monoclinic LiMn2(PSe4)2 (space group P21, no. 4)
functional: ML-r2SCAN+U
electron mass (along c): 3.1 m_e

tetragonal Y2Al2Ge2C (space group I4/mmm, no. 139)
functional: ML-DFT (r2SCAN)
least unscreened plasma energy over polarisations: 2.08 eV

hexagonal BaMg3O4 (space group P-62c, no. 190)
functional: ML-DFT (r2SCAN)
largest longitudinal d: 1.7 pC/N

amorphous Ti50Se37S13
functional: ML-r2SCAN+rVV10
remark: a learned potential made the glass
mean bond length: 2.590 Å

orthorhombic FeAs (iron arsenide) (space group Pnma, no. 62)
functional: ML-DFT (r2SCAN)
Debye temperature of the mean phonon frequency: 389 K

Nb2Pt2Sn (space group Cmmm)
functional: ML-DFT (r2SCAN)
resistivity times mean free path along best axis: 7.7 ×10⁻¹⁶ Ω m²

triclinic K7CdGa7Sn2O19 (space group P-1, no. 2), calculated at 300 K
functional: ML-DFT (r2SCAN)
frequency below which heat is carried (50%): 42.6 cm-1

monoclinic Se2FeRuAs2 (space group Pm, no. 6)
functional: ML-r2SCAN shifted to the HSE06 gap
birefringence at long wavelengths: 0.252